Se4MnGe2S7 in C2, monoclinic / ML-DFT (r2SCAN) / maximum phonon frequency: 427 cm^-1
Ni3Ti in P4/mmm, tetragonal / ML-DFT (r2SCAN) / maximum phonon frequency: 319 cm^-1
Ge2CaC6O6N6 in R-3 / ML-DFT (r2SCAN) / maximum phonon frequency: 1952 cm^-1
BaSr5Ca5Y in C2/m / ML-DFT (r2SCAN) / maximum phonon frequency: 157 cm^-1
MgCa2TeO6 in C2/c / ML-DFT (r2SCAN) / maximum phonon frequency: 775 cm^-1
FeCr2Se3S in Cm, monoclinic / ML-DFT (r2SCAN) / maximum phonon frequency: 340 cm^-1
La3ZnScS7 in P63 / ML-DFT (r2SCAN) / maximum phonon frequency: 383 cm^-1
Nb3Cl8 in P-3m1, trigonal / ML-r2SCAN+rVV10 / maximum phonon frequency: 392 cm^-1